About these data: all values are estimated by a machine-learned model of the named method and are neither calculated nor measured. Some random noise has been added.

Note that the surrogate r2SCAN segregation energy (negative when the best interface site is more stable than a site inside the semiconductor) for an extra S atom between lattice sites at the plane of contact between RhSi and Si(001) (remark: an idealized interface) is about -1.33 eV.
Surrogate HSE06 puts the stepwise interstitial binding energy for the Mn interstitial added to a vacancy whose nearest neighbours include one S in Ge (Fd-3m) (remark: all defects neutral) at 3.5 eV.
Within the surrogate r2SCAN approximation, the bulk-to-interface transfer energy (dopant energy at the best interface site minus that in the semiconductor) for an interstitial N atom at the buried interface of Mg-covered Si(110) (remark: an idealized interface) takes the value -3.1 eV.
The surrogate HSE06 functional places the binding energy for a complex of substitutional O on the Ge site and substitutional Ag at nearest-neighbour separation in germanium (remark: all defects neutral) at about 1.5 eV.
In the case of one Pt atom in an interstitial position and Y occupying one B site side by side in zinc-blende BAs, the binding energy (neutral pair relative to its separate neutral parts, positive if bound) from surrogate HSE06 is about 2.06 eV.
For a vacancy decorated with two N and two C on adjacent substitutional sites in Ge (Fd-3m), surrogate HSE06 gives the total association energy (energy released when the vacancy and all dopants come together, all species neutral) as 4.2 eV.
Note on the interface between Ag(111) and TiO2(110) (rutile structure) containing 5.2e14 atoms/cm² of O (remark: this method failed a lab check: a work of adhesion's change between two substrates): relaxed work of separation (impurity left on the energetically preferred surface) with surrogate r2SCAN+rVV10 is 1.8 J/m2.
The surrogate r2SCAN bulk-to-interface segregation energy for one N atom in place of a host Si atom where LaH2 (relaxed from COD 1538926) meets Si(111) (remark: an idealized interface) is -0.8 eV.
Going by surrogate r2SCAN, the segregation energy (dopant energy at the best interface site minus that inside the semiconductor) for the amorphous Al2Si2O7/Ge(001) interface with a single Ti interstitial (remark: an idealized interface; a learned potential made the glass) should be -5.6 eV.
Next is the amorphous TaYO4/Si(001) heterointerface hosting substitutional N (remark: an idealized interface; a learned potential made the glass), where surrogate r2SCAN puts the segregation energy per dopant atom at about -0.5 eV.
